Surrogate-model predictions

quartz-type GeO2, first-neighbour pair formed by a single La atom replacing Ge and an extra Cu atom between lattice sites; estimated HSE06; binding energy of the pair in charge state -2 0.13 eV
wurtzite GaN (space group P63mc), Ca at a site normally held by Ga with Hf substituting for Ga as its nearest neighbour; ML-HSE06; binding energy evaluated at the conduction band's bottom 0.57 eV
zinc-blende SiGe, Sn substituting for Ge in the first coordination shell of one C atom in an interstitial position, an ordered alloy; surrogate HSE06; binding energy (positive if they attract) (Sn_Ge(0) + C_i(-1) → Sn_Ge–C_i(-1)) 0.21 eV
Si-I, Na at an interstitial site with interstitial Si as its nearest neighbour; ML-HSE06; energy gain upon Na_i(+1) + Si_i(-1) + e⁻ → Na_i–Si_i(-1) 1.23 eV
monoclinic ZrO2, Mg on Zr's site next to Y on Zr's site; surrogate HSE06; binding energy (Fermi level at the host's own trapped hole's level) 0.72 eV
zinc-blende GaP, Ga on P's site next to interstitial F; estimated HSE06; binding energy in the neutral charge state 1.23 eV
2H-WSe2 (space group P63/mmc), Mg_W-Cu_i pair; ML-predicted HSE06; binding energy of the -2 complex 1.44 eV
HfZrO4 (space group Pc), complex of the Mg-on-Hf substitution and N at an interstitial site at nearest-neighbour separation, an ordered alloy; ML-predicted HSE06; neutral-state association energy 4.07 eV
hexagonal La2O3, Zn_La-H_i pair; estimated HSE06; binding energy, neutral complex from neutral partners 4.88 eV
zinc-blende InP, fluorine interstitial beside a Zr_In substitution; ML-estimated HSE06; binding energy of the neutral pair 1.74 eV
wurtzite AlN, Sr_Al substitutional defect and the Li_Al substitutional defect side by side; estimated HSE06; binding energy (positive if they attract) (between neutral defects) 1.58 eV
In0.5Ga0.5As, with In and Ga in alternate (001) planes (the real alloy is mostly random), Mg-on-Ga substitution directly beside Sr on the Ga sublattice; surrogate HSE06; charge-conserving binding energy for Mg_Ga(-1) + Sr_Ga(-1) → Mg_Ga–Sr_Ga(-2) -0.3 eV
bulk hexagonal BN, complex of carbon replacing a boron atom and gallium at a nitrogen site; ML-estimated HSE06; equilibrium binding energy at mid-gap 2.3 eV
CaF2 (space group Fm-3m), substitutional O on the F site and Sn substituting for Ca on neighbouring sites; ML-HSE06; binding energy (positive if they attract) (O_F(0) + Sn_Ca(+2) → O_F–Sn_Ca(+2)) 0.55 eV
zinc-blende GaAs (space group F-43m), As at a site normally held by Ga and Zr at a site normally held by Ga side by side; estimated HSE06; binding energy for As_Ga(+2) + Zr_Ga(+1) → As_Ga–Zr_Ga(+3) -0.53 eV
polar orthorhombic HfO2, nearest-neighbour configuration of the Y-on-Hf substitution and an extra K atom between lattice sites; ML-predicted HSE06; charge-conserving binding energy for Y_Hf(-1) + K_i(+1) → Y_Hf–K_i(0) 0.3 eV
rhombohedral LaAlO3 (space group R-3c), Ge_Al substitution next to Ta at an Al site; ML-estimated HSE06; binding energy (positive if they attract) (Ge_Al(0) + Ta_Al(0) → Ge_Al–Ta_Al(0)) 0.27 eV
zinc-blende CdTe, Br on Te's site next to interstitial Fe; ML-predicted HSE06; complex binding energy with E_F at mid-gap -0.01 eV
beta-Si3N4 (space group P63/m), Hf_Si-Li_i complex; ML-predicted HSE06; pair binding energy (Hf_Si(-2) + Li_i(-1) → Hf_Si–Li_i(-3)) 0.29 eV
InGaZnO4 (space group P2/m), Ta on In's site next to a vacancy of Ga, an ordered alloy; ML-predicted HSE06; association energy for Ta_In(+2) + v_Ga(-2) → Ta_In–v_Ga(0) 1.68 eV
4H-SiC (space group P63mc), Al_Si-Ca_C pair; ML-estimated HSE06; reaction energy gain for Al_Si(-1) + Ca_C(-2) → Al_Si–Ca_C(-3) -1.27 eV
β-Ga2O3, Sc on Ga's site next to interstitial Cu; estimated HSE06; charge-conserving binding energy for Sc_Ga(0) + Cu_i(-1) → Sc_Ga–Cu_i(-1) 0.34 eV
corundum (Al2O3), Ge on the Al sublattice in the first coordination shell of a single Cu interstitial; surrogate HSE06; binding energy for Ge_Al(+1) + Cu_i(+3) → Ge_Al–Cu_i(+4) -1.41 eV
α-quartz SiO2, N-on-O substitution as a nearest neighbour of interstitial O; estimated HSE06; association energy for N_O(+1) + O_i(+1) → N_O–O_i(+2) 1.85 eV